AlTi4N3(0001) [P63/mmc]/Si2N2O(100) [Cmc21] interface; ML-r²SCAN+rVV10 with HSE06 band edges (remark: this method failed a lab check); E_c − E_F at the interface: 3.5 eV
Zr(10-11) [P63/mmc]/IrF3(11-20) [R-3c] interface; ML-r²SCAN+rVV10 with HSE06 band edges (remark: this method failed a lab check); E_c − E_F at the interface: 1.8 eV
P-3m1 SiTe2(0001) on Ia-3d Y3Al5O12(100); ML-r²SCAN+rVV10 with HSE06 band edges (remark: this method failed a lab check); E_c − E_F at the interface: 3.1 eV
Ag(100) [Fm-3m]/MgSb2O6(101) [P42/mnm] interface; ML-r²SCAN+rVV10 with HSE06 band edges (remark: this method failed a lab check); E_c − E_F at the interface: 0.3 eV
YGa2(10-11) [P6/mmm]/BiOF(001) [P4/nmm] interface; ML-r²SCAN+rVV10 with HSE06 band edges (remark: this method failed a lab check); E_c − E_F at the interface: 0.4 eV
Cmcm ZrGe2(010) on Fm-3m MgO(100), fit 2; ML-r²SCAN+rVV10 with HSE06 band edges (remark: this method failed a lab check); E_c − E_F at the interface: 2.4 eV
NdCd(100) [Pm-3m]/SiGe(110) [F-43m] interface; ML-r²SCAN+rVV10 with HSE06 band edges (remark: this method failed a lab check; 4f levels left out); E_c − E_F at the interface: 0.7 eV
Fm-3m Cu(111) on P-421m BaS3(100); ML-r²SCAN+rVV10 with HSE06 band edges (remark: this method failed a lab check); E_c − E_F at the interface: 1.1 eV
Al(110) [Fm-3m]/PbPo(111) [Fm-3m] interface; ML-r²SCAN+rVV10 with HSE06 band edges (remark: this method failed a lab check); E_c − E_F at the interface: -0.3 eV
B13C2(01-12) [R-3m]/Cu2CdSiS4(010) [Pmn21] interface; ML-r²SCAN+rVV10 with HSE06 band edges (remark: this method failed a lab check); E_c − E_F at the interface: 1.3 eV
CoSi2(110) [Fm-3m]/ZnSnAs2(100) [I-42d] interface; ML-r²SCAN+rVV10 with HSE06 band edges (remark: this method failed a lab check); E_c − E_F at the interface: 0.4 eV
LaMg2(111) [Fd-3m]/BaHfN2(001) [P4/nmm] interface; ML-r²SCAN+rVV10 with HSE06 band edges (remark: this method failed a lab check); E_c − E_F at the interface: 0.2 eV